Estimates, from a fitted model

ML-estimated second-order elastic constant C44 [GPa]:
LiSi5: 52
TaSn0.6C0.4: 80
LiCaTbIF5: 20
BaRbF3: 14
KCsCl2: 5.3
Mn2.8Ga1.2: 74
Mn2.43Ni0.47Ca0.084Mg0.036Al1.98Si3O12: 100
TlSi2: 24